Estimates, from a fitted model

# ML-estimated Debye temperature θ_D [K]; ML-estimated thermal conductivity [W/(cm K)]; ML-estimated highest phonon frequency [cm^-1]; ML-estimated atomic volume [Å³]; ML-estimated shear modulus [gigapascals]
SrAl0.72Ga0.28Sn, 240 0.050 307 28 27.4
Pr2HfAl, 190 0.076 212 27 24.5
TaTi7VC2N7, 790 0.20 701 9.8 183
Sc5Si10Pd4, 450 0.16 417 15.9 72
CePNi, 320 0.033 307 18.4 51
Zr2Ru, 260 0.19 231 19.4 31.5
Mn2.5Fe0.5Si0.74P0.26, 480 0.045 447 12.2 85
EuPdP, 240 0.08 252 20 40.3
YCo2AsN, 400 0.12 578 13.3 81
Rb4(ZrS5)3, 230 0.014 491 26 14.8
Rb6NiO4, 180 0.010 525 24 10.3
TaAg, 270 0.41 176 17.4 62
Nb3NiC2, 490 0.19 660 12.5 114
CuRh, 360 0.59 231 12.8 69
NaAgZrSe3, 190 0.0068 234 23 17.9
TiIn2CoPd2 [F-43m, #216], 270 0.078 237 16.4 48.0
BaSbZn0.01Pt0.99, 190 0.10 176 29 25.2
SrNdO3, 370 0.023 611 16.0 51
Sn2Pb, 150 0.24 117 30 15.8
SiSb0.24As2.76, 260 0.030 423 23 23.7
K0.8Na0.2Sr2As2, 220 0.011 210 31 18.5
Nd0.9Sb0.84Se, 240 0.09 192 26 35.7
NbClO, 290 0.09 636 17.1 33.4
LaSn0.5Si0.5Rh, 230 0.041 327 22 31.9